Estimated by a model fitted to DFT

ML-predicted r2SCAN+rVV10 predicts that the hexagonal PtSn (10-10)/orthorhombic Ni2Si (101) interface has a work of separation of 2.38 J/m2.

ML-predicted r2SCAN+rVV10 predicts that P63/mmc Tm(10-10) on Pm-3m NbIr3(110) has a work of separation of 5.01 J/m2.

ML-predicted r2SCAN+rVV10 predicts that the orthorhombic Ni2Si (001)/cubic Ag (110) interface has a work of separation of 2.58 J/m2.

ML-predicted r2SCAN+rVV10 gives the orthorhombic YSi (010)/cubic Li (111) interface a work of separation of 1.34 J/m2.

ML-predicted r2SCAN+rVV10 gives P6322 Ni3N(0001) on P63/mcm Sc5Ge3(0001) a work of separation of 3.94 J/m2.

ML-predicted r2SCAN+rVV10 predicts that P4/mbm Mo3B2(201) on P21/c SrBiO3(010) (remark: this method failed a lab check: work of separation) has a work of separation of 3.22 J/m2.

ML-predicted r2SCAN+rVV10 predicts that the hexagonal Ti (0001)/cubic Na2S (111) interface (remark: this method failed a lab check: work of separation) has a work of separation of 0.78 J/m2.

ML-predicted r2SCAN+rVV10 predicts that the cubic ScN (100)/orthorhombic Cu2ZnSiS4 (110) interface has a work of separation of 0.56 J/m2.

ML-predicted r2SCAN+rVV10 predicts that the orthorhombic NiSi (001)/rhombohedral InF3 (01-12) interface (remark: this method failed a lab check: work of separation) has a work of separation of 1.27 J/m2.

ML-predicted r2SCAN+rVV10 predicts that Pm-3m SmRh(100) on Pnma CaSnO3(010) (remark: this method failed a lab check: work of separation) has a work of separation of 3.3 J/m2.

ML-predicted r2SCAN+rVV10 gives the trigonal Sb2Te (0001)/hexagonal Ru (10-10) interface a work of separation of 2.44 J/m2.

ML-predicted r2SCAN+rVV10 gives the hexagonal Os (10-11)/orthorhombic SrSi6N8 (010) interface (remark: this method failed a lab check: work of separation) a work of separation of 2.9 J/m2.

ML-predicted r2SCAN+rVV10 predicts that the orthorhombic Ga (111)/orthorhombic BaZnOS (110) interface (remark: this method failed a lab check: work of separation) has a work of separation of 1.35 J/m2.

ML-predicted r2SCAN+rVV10 predicts that the HfO2 (100) (polar orthorhombic hafnia structure)/La (001) interface (remark: this method failed a lab check: a work of adhesion's change between two substrates) has a work of separation of 1.83 J/m2.

ML-predicted r2SCAN+rVV10 gives the orthorhombic BaPd (111)/orthorhombic NiB (111) interface a work of separation of 2.19 J/m2.

ML-predicted r2SCAN+rVV10 gives the cubic ZrB12 (100)/cubic LiGa (111) interface a work of separation of 2.21 J/m2.

ML-predicted r2SCAN+rVV10 gives the rhombohedral PtCoO2 (0001)/orthorhombic RuGa2 (010) interface (remark: this method failed a lab check: work of separation) a work of separation of 5.02 J/m2.

ML-predicted r2SCAN+rVV10 gives the tetragonal Ni2B (101)/trigonal HfTe2 (0001) interface a work of separation of 1.1 J/m2.

ML-predicted r2SCAN+rVV10 gives the tetragonal BaSe3 (100)/rhombohedral LaCuO2 (01-12) interface a work of separation of 0.52 J/m2.

ML-predicted r2SCAN+rVV10 gives the hexagonal Zn (0001)/orthorhombic ScSi (010) interface a work of separation of 1.8 J/m2.

ML-predicted r2SCAN+rVV10 gives the cubic Au (111)/cubic ThRh3 (100) interface a work of separation of 3.18 J/m2.

ML-predicted r2SCAN+rVV10 predicts that the cubic Ba3SnO (111)/W (110) [Im-3m] interface has a work of separation of 2.25 J/m2.

ML-predicted r2SCAN+rVV10 predicts that the tetragonal Cu2S (101)/cubic Li2S (110) interface has a work of separation of 0.64 J/m2.

ML-predicted r2SCAN+rVV10 gives Im-3m Li(100) on P4/nmm SnO(001) (remark: this method failed a lab check: work of separation) a work of separation of 0.55 J/m2.